Calculated results with some random noise added

{"compound": "gallium nitride (GaN)", "system": "Mo_i migration, 3+ charge state, unpaired electrons: 3", "method": "approximate r2SCAN", "remark": "If the spin changes on the way, to 1 unpaired electrons, the barrier in r2SCAN could be as low as 1.70 eV; If the spin changes on the way, to 1 unpaired electrons, the barrier in HSE06 could be as low as 1.93 eV", "migration barrier (within the (0 0 1) plane) [eV]": 1.49}
{"compound": "C1 Si1", "space_group": "P6_3mc, hexagonal", "system": "H_i migration, 4H, 1- charge state", "method": "approximate HSE06", "migration barrier (within the (0 0 1) plane) [eV]": 2.31}
{"compound": "tin oxide (SnO)", "space_group": "P4/nmm, tetragonal", "system": "Sb_i migration, tetragonal, 1+ charge state", "method": "approximate HSE06", "migration barrier (within the (0 0 1) plane) [eV]": 0.62}
{"compound": "B1 N1", "space_group": "P6_3/mmc, hexagonal", "system": "Ge_i migration, hexagonal, neutral charge state, unpaired electrons: 2", "method": "approximate HSE06", "migration barrier (within the (0 0 1) plane) [eV]": 0.1}
{"compound": "indium oxide (In2O3)", "space_group": "Ia-3, cubic", "system": "V_In-mediated Mg_In diffusion, bixbyite, 4- charge state", "method": "approximate r2SCAN", "remark": "The guest and the vacancy have formal charges of one sign, so they may repel, and be kept together only by the definition", "migration barrier (in all three dimensions) [eV]": 1.9}
{"compound": "gallium arsenide (GaAs)", "system": "Mo_i migration, 2+ charge state, unpaired electrons: 2", "method": "approximate r2SCAN", "remark": "If the spin changes on the way, to 4 unpaired electrons, the barrier in r2SCAN could be as low as 1.17 eV; If the spin changes on the way, to 4 unpaired electrons, the barrier in HSE06 could be as low as 1.20 eV", "migration barrier (in all three dimensions) [eV]": 1.16}
{"compound": "C", "space_group": "Fd-3m, cubic", "system": "Na_i migration, diamond-cubic, 1+ charge state", "method": "approximate HSE06", "migration barrier (in all three dimensions) [eV]": 2.04}
{"compound": "aluminum oxide (Al2O3)", "space_group": "R-3c, rhombohedral", "system": "K_i migration, corundum, 1+ charge state", "method": "approximate r2SCAN", "migration barrier (within the (0 0 1) plane) [eV]": 2.57}
{"compound": "hafnium oxide (HfO2)", "space_group": "Pca2_1, orthorhombic", "system": "V_O-mediated F_O diffusion, polar orthorhombic, 3+ charge state", "method": "approximate r2SCAN", "remark": "The guest and the vacancy have formal charges of one sign, so they may repel, and be kept together only by the definition", "migration barrier (along [0 0 1]) [eV]": 0.56}
{"compound": "LiTaO3", "space_group": "R3c", "system": "Br migration by the interstitial mechanism, rhombohedral, charge +1", "method": "approximate r2SCAN", "migration barrier (along [1 2 -1]) [eV]": 1.21}
{"compound": "Sc2O3", "space_group": "Ia-3", "system": "Cu migration by the interstitial mechanism, bixbyite, charge +2, unpaired electrons: 1", "method": "approximate r2SCAN", "migration barrier (in all three dimensions) [eV]": 0.65}
{"compound": "TiO2", "space_group": "P42/mnm", "system": "Mg migration by the vacancy mechanism, rutile, on Ti's site, paired with a vacancy of Ti, charge -6", "method": "approximate r2SCAN", "remark": "1 of the search's elastic bands or relaxations gave no result, which could hide a lower path; The guest and the vacancy have formal charges of one sign, so they may repel, and be kept together only by the definition", "migration barrier (in all three dimensions) [eV]": 1.31}
{"compound": "BeO", "space_group": "P63mc", "system": "Ca migration by the interstitial mechanism, wurtzite, charge +2", "method": "approximate r2SCAN", "remark": "r2SCAN's barrier changed by +0.30 eV from the smaller supercell to the larger, so it may not be converged in the cell's size", "migration barrier (within the (0 0 1) plane) [eV]": 2.34}
{"compound": "SrTiO3", "space_group": "I4/mcm", "system": "Pt migration by the interstitial mechanism, tetragonal, charge +2", "method": "approximate HSE06", "migration barrier (in all three dimensions) [eV]": 3.33}
{"compound": "tantalum carbide (TaC)", "space_group": "Fm-3m, cubic", "system": "V_Ta-mediated Ag_Ta diffusion, rock-salt", "method": "approximate r2SCAN", "remark": "The lowest form has the vacancy as far from the guest as the definition allows, so they may repel, and be kept together only by the definition", "migration barrier (in all three dimensions) [eV]": 4.03}
{"compound": "WSe2", "space_group": "P63/mmc", "system": "Ge migration by the interstitial mechanism, bulk 2H, charge 0, unpaired electrons: 2", "method": "approximate r2SCAN", "remark": "r2SCAN's barrier changed by -0.14 eV from the smaller supercell to the larger, so it may not be converged in the cell's size; If the spin changes on the way, to 0 unpaired electrons, the barrier in r2SCAN could be as low as 0.63 eV; If the spin changes on the way, to 0 unpaired electrons, the barrier in HSE06 could be as low as 0.56 eV", "migration barrier (within the (0 0 1) plane) [eV]": 0.68}
{"compound": "Ge1 O2", "space_group": "P4_2/mnm, tetragonal", "system": "W_i migration, rutile, 6+ charge state", "method": "approximate HSE06", "remark": "r2SCAN's barrier changed by -0.87 eV from the smaller supercell to the larger, so it may not be converged in the cell's size; In r2SCAN a form with the displaced host atom further from the guest, or the host further rearranged, lies up to 0.9 eV below the lowest compact form", "migration barrier (along [0 0 1]) [eV]": 1.51}
{"compound": "YF3", "space_group": "Pnma", "system": "Mo migration by the interstitial mechanism, orthorhombic, charge +2, unpaired electrons: 2", "method": "approximate HSE06", "migration barrier (along [0 1 0]) [eV]": 1.82}
{"compound": "cadmium telluride (CdTe)", "system": "V_Cd-mediated Li_Cd diffusion, 3- charge state", "method": "approximate r2SCAN", "remark": "The guest and the vacancy have formal charges of one sign, so they may repel, and be kept together only by the definition", "migration barrier (in all three dimensions) [eV]": 0.62}
{"compound": "O4 Si1 Zr1", "space_group": "I4_1/amd, tetragonal", "system": "Ge_i migration, zircon-type, neutral charge state", "method": "approximate r2SCAN", "migration barrier (along [0 0 1]) [eV]": 0.16}
{"compound": "calcium fluoride (CaF2)", "space_group": "Fm-3m, cubic", "system": "V_Ca-mediated Cd_Ca diffusion, fluorite-type, 2- charge state", "method": "approximate r2SCAN", "migration barrier (in all three dimensions) [eV]": 2.28}
{"compound": "Ge1 Si1", "space_group": "F-43m, cubic", "system": "P_i migration, ordered zinc-blende, 1+ charge state", "method": "approximate HSE06", "migration barrier (in all three dimensions) [eV]": 0.18}
{"compound": "ZnSe", "space_group": "F-43m", "system": "N migration by the vacancy mechanism, zinc-blende, on Se's site, paired with a vacancy of Se, charge +1", "method": "approximate HSE06", "migration barrier (in all three dimensions) [eV]": 2.72}
{"compound": "SnO2", "space_group": "P42/mnm", "system": "Ru migration by the interstitial mechanism, rutile, charge +3, unpaired electrons: 1", "method": "approximate HSE06", "remark": "r2SCAN's barrier changed by -0.32 eV from the smaller supercell to the larger, so it may not be converged in the cell's size; If the spin changes on the way, to 3 unpaired electrons, the barrier in r2SCAN could be as low as 1.95 eV; If the spin changes on the way, to 3 unpaired electrons, the barrier in HSE06 could be as low as 2.03 eV", "migration barrier (along [1 -1 0]) [eV]": 2.33}
{"compound": "La2O3", "space_group": "P-3m1", "system": "Cu migration by the interstitial mechanism, hexagonal, charge +1", "method": "approximate HSE06", "migration barrier (within the (0 0 1) plane) [eV]": 0.27}
{"compound": "gallium antimonide (GaSb)", "system": "P_i migration, 1+ charge state", "method": "approximate HSE06", "migration barrier (in all three dimensions) [eV]": 0.74}
{"compound": "copper oxide (Cu2O)", "space_group": "Pn-3m, cubic", "system": "La_i migration, cuprite, 3+ charge state", "method": "approximate r2SCAN", "remark": "The lowest form's or the saddle's largest moves, in the smaller cell and then in HSE06, add up to over 0.8 Å, so HSE06's value is less sure", "migration barrier (in all three dimensions) [eV]": 0.72}
{"compound": "indium phosphide (InP)", "system": "Sn_i migration, 2+ charge state", "method": "approximate r2SCAN", "migration barrier (in all three dimensions) [eV]": 1.03}
{"compound": "ZrO2", "space_group": "P42/nmc", "system": "Zn migration by the interstitial mechanism, tetragonal, charge 0", "method": "approximate r2SCAN", "remark": "The r2SCAN search in the smaller supercell gave a path whose top lies 0.3 eV above this path's highest saddle in that same cell; With this defect the whole of the smaller supercell can distort from the tetragonal structure, and fall in r2SCAN by 1.5 eV; The lowest form's or the saddle's largest moves, in the smaller cell and then in HSE06, add up to over 0.8 Å, so HSE06's value is less sure", "migration barrier (within the (0 0 1) plane) [eV]": 1.58}
{"compound": "ZnO", "space_group": "P63mc", "system": "Na migration by the vacancy mechanism, wurtzite, on Zn's site, paired with a vacancy of Zn, charge -3", "method": "approximate r2SCAN", "remark": "The guest and the vacancy have formal charges of one sign, so they may repel, and be kept together only by the definition", "migration barrier (within the (0 0 1) plane) [eV]": 0.64}
{"compound": "yttrium aluminum oxide (Y3Al5O12)", "space_group": "Ia-3d, cubic", "system": "Ru_i migration, garnet, 4+ charge state, unpaired electrons: 2", "method": "approximate r2SCAN", "remark": "In r2SCAN a form with the displaced host atom further from the guest, or the host further rearranged, lies up to 0.2 eV below the lowest compact form", "migration barrier (in all three dimensions) [eV]": 1.96}
{"compound": "aluminum arsenide (AlAs)", "system": "Ni_i migration, neutral charge state", "method": "approximate HSE06", "migration barrier (in all three dimensions) [eV]": 0.21}